These calculated values have been blurred a little, so none is exact

approximate HSE06 run on wurtzite GaN, Sc on the Ga sublattice and one Be atom in place of a host Ga atom side by side finished: binding energy of the complex formed via Be_Ga(-1) + Sc_Ga(0) → Be_Ga–Sc_Ga(-1) = 0.17 eV
approximate HSE06 run on CaF2 [Fm-3m], interstitial Ti atom [+2], fluorite-type, unpaired electrons: 2 finished: migration enthalpy (in all three dimensions) = 3.52 eV
approximate HSE06 run on rhombohedral YOF, +1 state of In in interstitial configuration finished: migration energy (within the (0 0 1) plane) = 1.95 eV
approximate HSE06 run on wurtzite AlN [P63mc], single Zr atom replacing Al adjacent to substitutional B on the Al site finished: charge-neutral pair binding energy = 0.58 eV
approximate HSE06 run on 3C-SiC [F-43m], complex of O substituting for C and a V_Si vacancy (remark: v_Si can rearrange into a lower defect) finished: stabilization energy of the pair in O_C(+1) + v_Si(-1) → O_C–v_Si(0) = 3.86 eV
approximate HSE06 run on monoclinic ZrO2, C_O-Sr_Zr complex finished: binding energy of the pair in charge state 0 = 1.34 eV
approximate HSE06 run on SnO2 [P42/mnm], interstitial Sb diffusion, rutile, charge +5 (remark: In r2SCAN a form with the displaced host atom further from the guest, or the host further rearranged, lies up to 0.4 eV below the lowest compact form) finished: rate-limiting migration barrier (along [0 0 1]) = 1.44 eV
approximate HSE06 run on rhombohedral LaAlO3, Hf in place of one Al atom paired with Sr substituting for La finished: binding energy (positive if they attract) (Hf_Al(+1) + Sr_La(0) → Hf_Al–Sr_La(+1)) = -0.15 eV
approximate r2SCAN run on TaN [P-6m2], vacancy-mediated tungsten diffusion, WC-type, on Ta's site, paired with a vacancy of Ta finished: diffusion barrier (along [0 0 1]) = 3.91 eV
approximate r2SCAN run on La2O3 [P-3m1], Be_La bound to a nearest-neighbour La vacancy in charge state -4, hexagonal (remark: The guest and the vacancy have formal charges of one sign, so they may repel, and be kept together only by the definition) finished: migration barrier (within the (0 0 1) plane) = 1.26 eV
approximate r2SCAN run on germanium, Be_i(+2) finished: hopping barrier for long-range diffusion (in all three dimensions) = 0.09 eV
approximate r2SCAN run on monoclinic HfO2, W_Hf-V_Hf pair, q = -2 (remark: The r2SCAN search in the smaller supercell gave a path whose top lies 0.2 eV above this path's highest saddle in that same cell) finished: long-range migration barrier (along [0 0 1]) = 2.98 eV
approximate HSE06 run on wurtzite BeO, O vacancy in the first coordination shell of a single Li atom replacing Be (remark: Li_Be–v_O(-3) is lower with its parts further apart) finished: transition level above valence band (-1/-3) = 8.76 eV
approximate r2SCAN run on Al2O3, Ga on Al moving with a neighbouring V_Al in the -3 charge state, corundum finished: migration barrier (in all three dimensions) = 2.17 eV
approximate HSE06 run on diamond cubic Si [Fd-3m], complex of gallium in place of one silicon atom and a sulfur atom occupying a silicon site finished: binding energy (positive if they attract) (Ga_Si(-1) + S_Si(+1) → Ga_Si–S_Si(0)) = 1.1 eV
approximate HSE06 run on HfZrO4 [Pc], W replacing a Hf atom beside a Si atom occupying a Hf site, an ordered alloy (remark: some electrons of Si_Hf–W_Hf(-3) may be the host's own) finished: transition level for -1/-3 relative to the VBM = 5.29 eV
approximate HSE06 run on α-quartz SiO2, Hf_Si substitution paired with Sn at a Si site finished: binding energy of the pair in charge state +1 = -0.34 eV
approximate HSE06 run on wurtzite ZnO, nearest-neighbor pair of a Si atom occupying a Zn site and S in place of one O atom finished: binding energy, neutral complex from neutral partners = -0.54 eV
approximate HSE06 run on zinc-blende InP [F-43m], O on the P site next to O at a P site finished: energy lowering upon pairing, O_P(0) + O_P(0) → O_P–O_P(0) = 1.11 eV
approximate HSE06 run on bulk 2H-MoS2, N on S's site next to W on Mo's site finished: binding energy (positive if they attract) (Fermi level at mid-gap) = 0.14 eV
approximate HSE06 run on 2H-WSe2 [P63/mmc], 1NN complex of P at a site normally held by Se with P on the Se sublattice (remark: P_Se–P_Se(0) has its parts in two layers; P_Se–P_Se(-1) has its parts in two layers) finished: thermodynamic charge transition level (0/-1) from the valence band = 0.24 eV
approximate HSE06 run on cubic GaAs, one O atom in place of a host As atom adjacent to O occupying one As site (remark: the host may rearrange around O_As–O_As(0); the host may rearrange around O_As(-1)) finished: complex binding energy for total charge 0 = 1.19 eV
approximate HSE06 run on YF3 [Pnma], W interstitial with charge +2, orthorhombic, unpaired electrons: 2 finished: migration barrier (along [0 1 0]) = 2.31 eV
approximate HSE06 run on β-Ga2O3 [C2/m], nearest-neighbor pair of Li replacing a Ga atom and a C atom occupying an O site (remark: C_O–Li_Ga(-1) has rearranged away from the named sites) finished: position of the +2/-1 level above the VBM = 3.26 eV